Surrogate-model predictions

cubic UO$_{3}$ (100)/cubic Ge (100) stack
functional: ML-predicted r2SCAN+rVV10
ideal work of separation (W$_{sep}$): 1.29 J/m^2

cubic Cr (110)/cubic LaPd$_{3}$ (111) stack
functional: ML-predicted r2SCAN+rVV10
ideal work of separation (W$_{sep}$): 3.11 J/m^2

rhombohedral Ba$_{2}$BiSbO$_{6}$ (10$\bar{1}$4)/cubic ZnTe (110) stack
functional: ML-predicted r2SCAN+rVV10
ideal work of separation (W$_{sep}$): 0.61 J/m^2

R-3m B13C2(01-15) on P6/mmm NbB2(0001)
functional: ML-predicted r2SCAN+rVV10
ideal work of separation (W$_{sep}$): 4.74 J/m^2